ML estimates for known or invented materials (not first-principles results)

| Compound | Symmetry | Functional | C13 [GPa] |
|---|---|---|---|
| monoclinic SrMnGaF$_{7}$ | C2/c, No. 15 | ML-r2SCAN+U | 57 |
| orthorhombic Ca$_{4}$La$_{3}$ZnAg$_{3}$PtAu$_{4}$ | Imm2, No. 44 | ML-DFT-r2SCAN | 48 |
| Bi7Sb | C2/m | ML-DFT-r2SCAN | 24 |
| DyIn2Ga | I4/mmm | ML-DFT-r2SCAN | 40 |